Surrogate-model predictions

- monoclinic HfO2 in P21/c, Se on O's site next to interstitial O: estimated DFT-HSE06 binding energy (positive if they attract) (Fermi level at the conduction band's bottom) 0.49 eV
- c-Si, substitutional Pd complexed with substitutional Be: ML-DFT-HSE06 (remark: shallow levels aren't counted) transition level below conduction band (0/-1) 0.37 eV
- wurtzite GaN, Ni in an interstitial position complexed with a Si atom occupying a Ga lattice site: ML-DFT-HSE06 binding energy (positive if they attract) (Fermi level at mid-gap) -0.23 eV
- bixbyite In<sub>2</sub>O<sub>3</sub>, Ti atom occupying an In lattice site complexed with a La atom occupying an In lattice site: ML-estimated DFT-HSE06 binding energy (positive if they attract) (between neutral defects) 0.18 eV
- alpha-quartz SiO2 in P3221, N on O's site next to a vacancy of Si: surrogate DFT-HSE06 binding energy (positive if they attract) (N_O(+1) + v_Si(0) → N_O–v_Si(+1)) 4.84 eV
- theta-Al<sub>2</sub>O<sub>3</sub>, N in an interstitial position complexed with a Ga atom occupying an Al lattice site: surrogate DFT-HSE06 binding energy (positive if they attract) (between neutral defects) -0.09 eV
- diamond-cubic Ge, vacancy-mediated Li diffusion on the Ge sublattice, singly positive: ML-estimated DFT-r2SCAN migration barrier 1.02 eV
- 4H-CSi in P6<sub>3</sub>mc, hexagonal, Mo atom occupying a C lattice site complexed with a Ga atom occupying a Si lattice site: ML-predicted DFT-HSE06 binding energy (positive if they attract) (between neutral defects) 2.91 eV